Surrogate-model predictions

Mo migration by the interstitial mechanism in ZnO [P63mc] (wurtzite, charge +3) was studied in estimated HSE06, where its kinetic barrier to long-range diffusion equals 1.29 eV.
The 0 state of substitutional Zr on the Zn sublattice diffusing with a Zn vacancy in ZnS (zinc-blende) was studied in surrogate HSE06, where its energy barrier for diffusion (excluding formation) equals 1.62 eV.
Within ML-estimated r2SCAN, the H interstitial, q = -1 in zinc-blende BAs is found to have an activation energy for migration of 1.08 eV.
Within estimated HSE06, vacancy-assisted Sc on Si sites (with V_Si), q = +1 in 4H-SiC is found to have a diffusion barrier of 5.74 eV.
Within ML-predicted HSE06, W(i) carrying total charge +6 in zinc-blende CdTe is found to have an activation energy for migration of 1.87 eV.
Sb atom at an interstitial site with charge 0 in α-quartz SiO2 was studied in ML-r2SCAN, where its migration barrier equals 0.54 eV.
Within ML-estimated r2SCAN, Ge migration by the interstitial mechanism in CaF2 [Fm-3m] (fluorite-type, charge +2) is found to have a migration barrier of 1.74 eV.
Sb_Zn–V_Zn pair in charge state -1 in zinc-blende ZnTe was studied in ML-predicted r2SCAN, where its migration enthalpy equals 1.52 eV.
Diffusing Pt interstitials [+2] in Si2N2O [Cmc21] (orthorhombic) was studied in surrogate r2SCAN, where its migration barrier equals 0.93 eV.
Vanadium migration by the interstitial mechanism in Y2O3 [Ia-3] (bixbyite, charge +1) was studied in ML-r²SCAN, where its migration barrier equals 1.83 eV.
C_int^0 in ZnSe (zinc-blende) was studied in surrogate r2SCAN, where its migration barrier equals 1.03 eV.
The -3 state of Fe on the Sc site paired with a Sc vacancy in Sc2O3 [Ia-3] (bixbyite) was studied in ML-estimated HSE06, where its migration barrier equals 2.31 eV.